Estimates, from a fitted model

# ML-estimated band-gap energy [electron-volts]; ML-estimated volume per atom [Å³ per atom]; ML-estimated shear modulus [GPa]; ML-estimated highest Γ-point phonon frequency [cm⁻¹]; ML-estimated modulus of compression [gigapascals]
In2FeS3.79Se0.21 | 1.38 22.2 22.9 367 55
Bi2Te0.8Se2.2 | 0.24 29.9 19.9 163 41.8
Hg0.2Mg1.8GeSe4 | 2.05 24.5 21.1 341 44.4
GeLu3Na3SeTe6 | 1.44 29.3 19.1 202 32.9
Ti4In12Fe2S29 | 1.15 21.2 25.5 386 57
cesium phosphate | 5.66 21.6 11.7 1006 32.1
LiGa(SiSe3)2 | 2.88 24.2 16.5 505 32.8
Na6Si2O7 | 5.43 12.79 32.6 946 61